Estimates, from a fitted model

For each compound: ML-estimated energy gap [eV]; ML-estimated Youngs modulus [GPa]; ML-estimated mean atomic volume [Å³]; ML-estimated shear modulus [GPa]
SrSnAs2 (I-42d): 0.72 49.0 28.7 19.1
SnFeBO4: 2.28 107 11.68 43.2
TlLa2Ag3Te5: 0.92 48.4 30.2 18.4
Ba2Ti4Cl2O9: 3.36 103 15.04 40.1
B2Zn2Ge0.2Si0.8O7: 5.65 177 9.72 67
Tb0.19Yb0.81VO4: 3.64 148 13.13 54
Na2Pd(IO3)6: 2.04 42.7 15.03 16.7
Cs2SnCl5Br: 4.16 14.3 31.7 5.8
Rb1.56K0.44Al2Sb2O7: 4.12 52 17.94 20.3
Pb2Ti4O9Cl2 (C2/m): 2.90 107 14.19 41.9
MgSnP2: 1.92 74 24.7 28.4
Sr2.9Ba0.1PbNiO6: 1.73 136 14.29 54
TaAg3Se4: 2.26 25.5 27.7 9.8
Cs0.66Rb0.34SnI3: 1.37 18.3 44.4 7.1
Y0.1Al0.9N: 5.06 254 11.05 100
Dy2CsSe8GaW: 1.49 42.0 28.1 16.4
Li1.98Ag0.02TeS3 (P2_1/c): 1.93 41.5 20.6 16.8
Cs3Sb0.9Bi1.1Cl9: 2.82 19.8 33.5 7.8
RbSb0.92P0.08WO6: 3.38 144 14.98 56
HfSe1.87Te0.13: 0.90 57 25.3 23.9
Cu1.9Bi0.1O (Pn-3m): 2.22 26.6 13.27 10.5
PW3BrO7: 2.27 99 14.61 39.3
Cd0.1TePb0.9: 0.35 58 33.0 22.6
Na1.8Rb0.2Te: 2.50 27.3 32.1 11.0